Estimated by a model fitted to DFT

{"formula": "4H-SiC", "case": "Co(Si) diffusing via V(Si) in the -1 charge state", "xc": "ML-r2SCAN", "activation energy for migration [eV]": 3.74}
{"formula": "Al2O3", "sg": "R-3c", "case": "migration of interstitial As, corundum, charge +1", "xc": "surrogate HSE06", "migration barrier [eV]": 2.16}